Surrogate-model predictions

YNi2(110) [Fd-3m] grown on SiO2(001) [P41212] by ML-r2SCAN+rVV10 (remark: this method failed a lab check: work of separation) -> interfacial work of separation 2.6 J/m^2
Fm-3m Co2MnSi(110) on I41/a SrAu2O4(110) by ML-r2SCAN+rVV10 (remark: this method failed a lab check: work of separation) -> interfacial work of separation 3 J/m^2
VIr3(111) [Pm-3m] grown on Mg(0001) [P63/mmc] by ML-r2SCAN+rVV10 -> interfacial work of separation 3.3 J/m^2
Sb(0001) [R-3m] grown on SiC(110) [F-43m] by ML-r2SCAN+rVV10 (remark: this method failed a lab check: work of separation) -> interfacial work of separation 1.4 J/m^2
CoAl(110) [Pm-3m] grown on Nb21S8(110) [I4/m] by ML-r2SCAN+rVV10 -> interfacial work of separation 3.7 J/m^2
Hf(10-11) [P63/mmc] grown on Ni3Ge(111) [Pm-3m] by ML-r2SCAN+rVV10 -> interfacial work of separation 4.3 J/m^2
WSi2(001) [I4/mmm] grown on WSe2(0001) [P63/mmc] by ML-r2SCAN+rVV10 (remark: this method failed a lab check: work of separation) -> interfacial work of separation 0.5 J/m^2
PtCoO2(0001) [R-3m] grown on SiO2(10-11) [P3221] by ML-r2SCAN+rVV10 (remark: this method failed a lab check: work of separation) -> interfacial work of separation 3.3 J/m^2
Ti3Al(0001) [P63/mmc] grown on Na(110) [Im-3m] by ML-r2SCAN+rVV10 -> interfacial work of separation 1.3 J/m^2
Pm-3m LaPb3(100) on P4/nmm Ba2OTe(001) by ML-r2SCAN+rVV10 (remark: this method failed a lab check: work of separation) -> interfacial work of separation 0.8 J/m^2
Pnnm CuSe2(001) on Pa-3 PdSb2(100) by ML-r2SCAN+rVV10 -> interfacial work of separation 0.9 J/m^2
Pm-3n V3Si(110) on Fm-3m Rh(110) by ML-r2SCAN+rVV10 -> interfacial work of separation 6.8 J/m^2